Surrogate-model predictions

With estimated HSE06, we obtain for Ga on In's site next to Mg on In's site in zinc-blende InP a complex binding energy with E_F at the valence band's top of -0.01 eV. With ML-predicted HSE06, we obtain for S on C's site next to S on C's site in 4H-SiC a binding energy evaluated at the conduction band's bottom of 0.27 eV.